Machine-learning estimates for real and hypothetical materials (not first-principles results).

We ran ML-r²SCAN+rVV10 on glassy Zr0.73Si0.14Sr0.13O1.2N0.44 (remark: a learned potential made the glass) and found that its Young modulus is 121 GPa. We ran ML-r²SCAN+rVV10 on Zn-Sn-Ge-O glass (cation ratio Zn:Sn:Ge = 46:36:18) (remark: a learned potential made the glass) and found that its Young modulus is 104 GPa. We ran ML-r²SCAN+rVV10 on amorphous As24Sn4Se72 (remark: a learned potential made the glass) and found that its Young modulus is 14.2 GPa. We ran ML-r²SCAN+rVV10 on amorphous Ta62Ge28P10 oxide (remark: a learned potential made the glass) and found that its Young modulus is 78 GPa. When silicon-tellurium-selenium glass (30 at.% Si, 65 at.% Te and 5 at.% Se) is calculated with ML-r²SCAN+rVV10 (remark: a learned potential made the glass), the Young modulus is 15.9 GPa. We ran ML-r²SCAN+rVV10 on arsenic-antimony-tellurium glass (46 at.% As, 26 at.% Sb and 28 at.% Te) (remark: a learned potential made the glass) and found that its Young modulus is 25.9 GPa. When arsenic-tellurium-selenium glass (23 at.% As, 70 at.% Te and 7 at.% Se) is calculated with ML-r²SCAN+rVV10 (remark: a learned potential made the glass), the Young modulus is 18.6 GPa. We ran ML-r²SCAN+rVV10 on Zr27.6Y13O28.5N30.9 glass (remark: a learned potential made the glass) and found that its Young modulus is 132 GPa. When silicon-arsenic-selenium glass (5 at.% Si, 31 at.% As and 64 at.% Se) is calculated with ML-r²SCAN+rVV10 (remark: a learned potential made the glass), the Young modulus is 13.8 GPa. We ran ML-r²SCAN+rVV10 on amorphous B35Al29Ga18In18 oxide (remark: a learned potential made the glass) and found that its Young modulus is 95 GPa. When Si34.7Al3.9O33.8N27.6 glass is calculated with ML-r²SCAN+rVV10 (remark: a learned potential made the glass), the Young modulus is 156 GPa. We ran ML-r²SCAN+rVV10 on amorphous Ge13Si25Te62 (remark: a learned potential made the glass) and found that its Young modulus is 19.5 GPa. We ran ML-r²SCAN+rVV10 on In-Zn-Ge-O glass (cation ratio In:Zn:Ge = 43:40:17) (remark: a learned potential made the glass) and found that its Young modulus is 96 GPa. We ran ML-r²SCAN+rVV10 on amorphous Zr86W14 oxide (remark: a learned potential made the glass) and found that its Young modulus is 119 GPa. We ran ML-r²SCAN+rVV10 on Te-Ba-In-O glass (cation ratio Te:Ba:In = 58:40:2) (remark: a learned potential made the glass) and found that its Young modulus is 32.7 GPa. When (Al0.68Ga0.32)2O3 glass is calculated with ML-r²SCAN+rVV10 (remark: a learned potential made the glass), the Young modulus is 146 GPa.